Estimates from a network trained on simulations (not simulated directly)

ML-r²SCAN+rVV10 predicts that monolayer HfS2 on Mg(10-10) has an unrelaxed separation energy per unit area of 0.83 J/m².
ML-DFT-r2SCAN predicts that Ir7Ge in No. 225 has a modulus of rigidity (G) of 185 GPa.